Q: What does ML-r²SCAN give for P solute in Ru at 700 K?
A: The segregation free energy at grain boundaries (ΔF_seg) is -1.40 eV.

Q: What does ML-r²SCAN+rVV10 with HSE06 band edges give for the Nb(Mo) defect in MoSe2 (P63/mmc) (growth conditions most conducive to defect formation) (remark: further charges may be stable)?
A: The defect formation energy with E_F halfway between the VBM and CBM is -0.33 eV.

Task: estimate the ML model of a learned potential result for melt-quenched amorphous aluminum tantalum silicon oxide (Al0.64Ta0.2Si0.16O1.78).
Answer: mass density 3.99 g/cc

Q: What does ML-r²SCAN give for Mg5GaSb4Rh6 (R-3m)?
A: The bulk modulus B_0 is 120 GPa.